Zr6FeAl2 on β-Ga2O3(-201) by ML-r2SCAN with HSE06 band edges (remark: this method failed a lab check) → n-type barrier height -0.28 eV
a-Si₀.₆₁Ca₀.₂₉P₀.₁O₀.₅₅₇N₀.₈₀₂ by ML-r2SCAN with HSE06's shift (remark: a learned potential made the glass; this method failed a lab check) → predicted band gap energy by the Tauc method 4.93 eV
In0.4375Ga0.5625P/AlAs0.3125P0.6875 on GaAs(110) by ML-HSE06+SOC (remark: this method failed a lab check) → ΔE_v (In₀.₄₃₇₅Ga₀.₅₆₂₅P relative to AlAs₀.₃₁₂₅P₀.₆₈₇₅) 0.31 eV
Sc2IrGe3 [Cm] by ML-r²SCAN → E_f -0.70 eV atom⁻¹
AlₓGa₁₋ₓAs (x = 0.375)/In₀.₃₇₅Al₀.₆₂₅As₀.₈₇₅P₀.₁₂₅ interface on ZnSe(110) by ML-HSE06+SOC (remark: this method failed a lab check) → ΔE_c (In₀.₃₇₅Al₀.₆₂₅As₀.₈₇₅P₀.₁₂₅ relative to Al₀.₃₇₅Ga₀.₆₂₅As) -0.20 eV
orthorhombic disilicon dinitride oxide [Cmc2₁, no. 36], Sb-on-Si substitution by ML-HSE06 (remark: further charges may be stable) → (+/0) level relative to the valence band maximum 3.60 eV
monoclinic NaI·2H₂O [P2₁/c, no. 14], (101̄) surface plane, from the bulk band edges by ML-HSE06 → valence band maximum below the vacuum level 6.85 eV
tetragonal Ti₄SiZn₃Ga₈ [P4/mmm, no. 123] by ML-GGA-PBEsol → E_f -0.40 eV atom⁻¹
hexagonal Li₂HfTiN₄ [P6̄m2, no. 187], neutral missing N atom, in the nitrogen-rich limit by ML-r²SCAN → formation energy E_f -0.37 eV
P63/mmc Ru(0001) on R-3m AgInO2(01-12) by ML-r2SCAN+rVV10 with HSE06 band edges (remark: this method failed a lab check) → n-type barrier height -0.05 eV
orthorhombic Li₃Sm₂OsO₈ [Cmce, no. 64], H interstitial defect by an ML model of the study of a defect (r2SCAN, against HSE06's band edges) (remark: further charges may be stable) → ΔE_f of the defect at midgap under optimal growth conditions for its formation -0.01 eV
monoclinic Ge₃O₃N₂ [Cm, no. 8], vanadium-on-Ge substitution by ML-r2SCAN with HSE06 band edges (remark: further charges may be stable) → (+/0) level relative to the valence band maximum 2.08 eV